Formula & Symmetry & Case & Method & Remark & Result \\
\hline
SrSi contact to BeTe(110) & - & - & ML-r2SCAN with HSE06 band edges & this method failed a lab check & electron barrier height 1.28 eV \\
Co$_2$NiPt$_2$ & P4/m & migration of the Pt vacancy, path: the easiest & ML-r2SCAN on a learned potential's paths & - & barrier height for migration 1.53 eV \\
BaO$_4$Sr$_3$ & Cmmm & La on the Ba site & ML-r2SCAN with HSE06 band edges & further charges may be stable & ε(0/+1) − E$_v$ 4.16 eV \\
C16H16O2S & P-1 & - & ML-r2SCAN+rVV10 & - & formation energy -0.11 eV atom⁻¹ \\
C$_4$K$_3$N$_4$O$_2$Re & P-1 & - & ML-r2SCAN+rVV10 & - & estimated band gap 3.10 eV \\
InSb & P6$_3$mc & Mg on the In site & ML-HSE06 hybrid DFT & further charges may be stable & ε(-1/0) − E$_v$ 0.04 eV \\
Cl$_8$FeLi$_6$ & I4/mmm & - & ML-HSE06 hybrid DFT & - & high-frequency dielectric constant 2.92 \\
Ru6Sb & R-3m & (01-12) surface & ML-r2SCAN meta-GGA & - & WF 4.60 eV \\